Surrogate-model predictions

{"compound": "interface between calcium(001) and titanium disilicide (010) (C54 type)", "method": "ML-estimated r2SCAN+rVV10", "remark": "this method has passed no lab check, and failed one on pairs that react", "work of interfacial separation per unit area [J m⁻²]": 2}